Formula & Space group & Case & Functional & Remark & Result \\
\hline
Y2Te2O7 & P2/c & (11-1) surface, from the bulk band edges & ML-DFT-HSE06 & - & ionisation energy 6.40 eV \\
orthorhombic Ag$_5$SbS$_4$(110) on an orthorhombic Ca$_2$Sn(100) substrate & - & - & ML-r2SCAN+rVV10 with HSE06 band edges & - & band offset VBM(Ag$_5$SbS$_4$) − VBM(Ca$_2$Sn) -1.35 eV \\
In0.3125Ga0.6875As/AlSb on ZnTe(001) & - & - & ML-HSE06 with spin–orbit coupling & this method failed a lab check & band offset VBM(In$_{0.3125}$Ga$_{0.6875}$As) − VBM(AlSb) -0.05 eV \\
LaScZnGa & F$\bar{4}$3m & - & ML-DFT-PBEsol & - & room-temperature resistivity 66 micro-ohm cm \\
Be$_2$BPN$_4$ & Pmn2$_1$ & - & ML-r2SCAN+rVV10 & - & compression modulus 274 GPa \\
Sr12Cl5Br19 & P-62m & (11-21) surface, from the bulk band edges & ML-DFT-r2SCAN & - & ionisation energy 6.82 eV \\
V$_4$Ni$_3$Pd$_{16}$Pt & P2$_1$2$_1$2 & (120)-oriented surface & ML-DFT-r2SCAN & - & E$_{surf}$ 1.83 J/m2 \\
LiPaAgAuO$_8$ & P2$_1$/m & - & ML-DFT-r2SCAN & - & CBM effective mass 2.46 m_0 \\
a-SiO$_2$/(Li,Sr)O$_x$/a-HfO$_2$ (Li:Sr = 50:50 in the interlayer) & - & - & ML-DFT-r2SCAN & a learned potential made the glass; this method failed a lab check; the HfO2 is largely crystalline & V$_t$ shift -1.048 V \\
monolayer phosphorene on Zn(0001) & - & - & ML-r2SCAN+rVV10 & - & work of adhesion W$_{adh}$ for rigid separation 0.55 J/m2 \\
C$_7$H$_{12}$N$_4$O$_3$S & P2$_1$ & - & ML-r2SCAN+rVV10 & - & CBM effective mass 6.5 m_0 \\
film of orthorhombic LaRh(010) on cubic ZnS(110) & - & - & ML-r2SCAN+rVV10 with HSE06 band edges & this method failed a lab check & φ$_{Bn}$ 1.23 eV \\